Surrogate-model predictions

{"compound": "Heusler Co2MnSn(100)/B2 VTc(110)", "method": "surrogate r2SCAN+rVV10", "work of separation [J/m²]": 4.82}
{"compound": "monoclinic Co2Al9(001)/rock-salt LiH(100)", "method": "surrogate r2SCAN+rVV10", "remark": "this method failed a lab check: work of separation", "work of separation [J/m²]": 1.18}
{"compound": "Cmcm YGe(010) on P-3m1 Ag2BaS2(0001)", "method": "surrogate r2SCAN+rVV10", "remark": "this method failed a lab check: work of separation", "work of separation [J/m²]": 1.59}
{"compound": "L12 Ni3Si(100)/AlB2-type YSi2(10-10)", "method": "surrogate r2SCAN+rVV10", "work of separation [J/m²]": 4.16}
{"compound": "cubic TiRu(111)/B2 HoRh(111)", "method": "surrogate r2SCAN+rVV10", "work of separation [J/m²]": 4.07}
{"compound": "WSi2(110) with an In(101) overlayer", "method": "surrogate r2SCAN+rVV10", "remark": "this method has passed no lab check, and failed one on pairs that react", "work of separation [J/m²]": 1.79}
{"compound": "bcc Ta(110)/CsCl-type NdHg(111)", "method": "surrogate r2SCAN+rVV10", "work of separation [J/m²]": 2.75}
{"compound": "Fm-3m Ca(110) on Fm-3m Ir(110)", "method": "surrogate r2SCAN+rVV10", "work of separation [J/m²]": 3.74}
{"compound": "P63/mmc Ti(0001) on P213 CoSi(100)", "method": "surrogate r2SCAN+rVV10", "work of separation [J/m²]": 4.53}
{"compound": "P4mm PbTiO3(100) on P3121 Se(10-10)", "method": "surrogate r2SCAN+rVV10", "work of separation [J/m²]": 0.41}
{"compound": "hexagonal Mg(10-11)/hexagonal MnSb(10-10)", "method": "surrogate r2SCAN+rVV10", "work of separation [J/m²]": 1.54}
{"compound": "Pnnm PtGe2(110) on R3m NiS(11-20)", "method": "surrogate r2SCAN+rVV10", "work of separation [J/m²]": 1.23}
{"compound": "I4/m Ti5Se4(110) on P21/c Bi2O3(010)", "method": "surrogate r2SCAN+rVV10", "remark": "this method failed a lab check: work of separation", "work of separation [J/m²]": 0.95}
{"compound": "tetragonal MoO2(001)/rhombohedral Fe2O3(10-11)", "method": "surrogate r2SCAN+rVV10", "remark": "this method failed a lab check: work of separation", "work of separation [J/m²]": 2.12}
{"compound": "hexagonal Ta2GaC(0001)/cubic HfN(100)", "method": "surrogate r2SCAN+rVV10", "work of separation [J/m²]": 3.05}
{"compound": "tetragonal WB(001)/TiO2(100) [P4_2/mnm]", "method": "surrogate r2SCAN+rVV10", "remark": "this method failed a lab check: work of separation", "work of separation [J/m²]": 1.13}
{"compound": "tetragonal Ta3B2(111)/tetragonal CuAu(110)", "method": "surrogate r2SCAN+rVV10", "work of separation [J/m²]": 3.73}
{"compound": "tetragonal Ni3P(110)/c-BN(110)", "method": "surrogate r2SCAN+rVV10", "remark": "this method failed a lab check: work of separation", "work of separation [J/m²]": 1.08}
{"compound": "fcc Au(100)/hexagonal MoN(11-20)", "method": "surrogate r2SCAN+rVV10", "work of separation [J/m²]": 2.65}
{"compound": "orthorhombic ScGe(001)/tetragonal TiAlN2(110) [rock salt (100)]", "method": "surrogate r2SCAN+rVV10", "work of separation [J/m²]": 1.23}
{"compound": "hexagonal PdTe(10-10)/SiO2(100) [P4_12_12]", "method": "surrogate r2SCAN+rVV10", "remark": "this method failed a lab check: work of separation", "work of separation [J/m²]": 1.07}
{"compound": "cubic Yb(111)/hexagonal Nb4AlC3(0001)", "method": "surrogate r2SCAN+rVV10", "work of separation [J/m²]": 2.64}
{"compound": "bcc W(100)/hexagonal ZrB2(10-11)", "method": "surrogate r2SCAN+rVV10", "work of separation [J/m²]": 4.77}
{"compound": "pyrite-type PdSb2(111)/bcc W(100)", "method": "surrogate r2SCAN+rVV10", "work of separation [J/m²]": 3.69}
{"compound": "WSi2(001) with a Nb(110) overlayer", "method": "surrogate r2SCAN+rVV10", "remark": "this method has passed no lab check, and failed one on pairs that react", "work of separation [J/m²]": 4.42}
{"compound": "monoclinic Ni3Sn4(20-1)/antiperovskite K3OI(100)", "method": "surrogate r2SCAN+rVV10", "remark": "this method failed a lab check: work of separation", "work of separation [J/m²]": 1.33}
{"compound": "hexagonal TaB2(10-11)/tetragonal YPO4(110)", "method": "surrogate r2SCAN+rVV10", "remark": "this method failed a lab check: work of separation", "work of separation [J/m²]": 0.65}
{"compound": "tetragonal YSi2(001)/tetragonal Sn(100)", "method": "surrogate r2SCAN+rVV10", "work of separation [J/m²]": 1.13}
{"compound": "Pm-3m YbHg(110) on Fd-3m Bi2Sn2O7(110)", "method": "surrogate r2SCAN+rVV10", "remark": "this method failed a lab check: work of separation", "work of separation [J/m²]": 2.36}
{"compound": "rhombohedral HgIn(10-14)/hexagonal NbN(10-10)", "method": "surrogate r2SCAN+rVV10", "work of separation [J/m²]": 1.05}
{"compound": "Ni2B(101) with a Pb(111) overlayer", "method": "surrogate r2SCAN+rVV10", "remark": "this method has passed no lab check, and failed one on pairs that react", "work of separation [J/m²]": 2.4}
{"compound": "cubic BaSnO3(100)/tetragonal AgGaSe2(101)", "method": "surrogate r2SCAN+rVV10", "work of separation [J/m²]": 0.65}